Estimated by a model fitted to DFT

At the estimated HSE06 level, the nearest-neighbour configuration of one P atom in place of a host O atom and Zr on the In sublattice in bixbyite In2O3 (Ia-3) shows a binding energy (positive if they attract) (P_O(+3) + Zr_In(+1) → P_O–Zr_In(+4)) of -1.12 eV.
At the surrogate HSE06 level, the V_Si-Fe_i pair in 4H-SiC (P63mc) shows a binding energy at E_F = the conduction band's bottom of 3.28 eV.
At the ML-predicted HSE06 level, Fe on the Al site beside Ba on the Al site in w-AlN shows a binding energy for all-neutral constituents of 0.54 eV.
According to ML-HSE06, Sc on Hf's site next to interstitial Ni in monoclinic HfO2 has a binding energy (positive if they attract) (Sc_Hf(-1) + Ni_i(+1) → Sc_Hf–Ni_i(0)) of 0.57 eV.
According to estimated HSE06, the Ga_C-Be_i pair in diamond has a binding energy for E_F pinned at the conduction band's bottom of 0.24 eV.
At the surrogate HSE06 level, Re on Zr's site next to interstitial F in monoclinic ZrO2 (P21/c) shows a binding energy for Re_Zr(+3) + F_i(-1) → Re_Zr–F_i(+2) of 0.78 eV.
According to ML-estimated HSE06, a complex of a F_i interstitial and a Fe_i interstitial in silicon has a pair binding energy (F_i(+1) + Fe_i(+1) → F_i–Fe_i(+2)) of -0.18 eV.
At the ML-predicted HSE06 level, the nearest-neighbour configuration of Sn at a site normally held by Ga and Cu at an interstitial site in wurtzite GaN (P63mc) shows a binding energy with pair and constituents neutral of 0.93 eV.
At the ML-estimated HSE06 level, Sb on the Ge sublattice with Ti substituting for Ge as its nearest neighbour in rutile GeO2 (P42/mnm) shows a pair binding energy for a Fermi level at the valence band's top of 0.05 eV.
At the ML-estimated HSE06 level, a magnesium atom occupying a silicon site paired with a Cu_i interstitial in α-quartz SiO2 (P3221) shows an energy lowering upon pairing, Mg_Si(-2) + Cu_i(-1) → Mg_Si–Cu_i(-3) of -0.39 eV.
According to ML-predicted HSE06, the nearest-neighbour configuration of the Cu interstitial and F at an interstitial site in alpha-Al2O3 (R-3c) has a binding energy (positive if they attract) (Cu_i(+2) + F_i(-1) → Cu_i–F_i(+1)) of 1.3 eV.
According to surrogate HSE06, a single Sb atom replacing Zr paired with a single I atom replacing O at nearest-neighbour distance in Hf0.5Zr0.5O2 in hafnia's polar orthorhombic form, with Hf and Zr in alternate (001) planes has a stabilization energy of the pair in I_O(+1) + Sb_Zr(-1) → I_O–Sb_Zr(0) of 0.76 eV.